{"compound": "InZnSnOx glass (In:Zn:Sn = 50:25:25)", "method": "ML-r²SCAN", "remark": "a learned potential made the glass", "static dielectric constant ε_0": 15.5}
{"compound": "a-(SiO2)0.615(MgO)0.344(La2O3)0.042", "method": "ML-r2SCAN+rVV10", "remark": "a learned potential made the glass", "Young's modulus [GPa]": 84}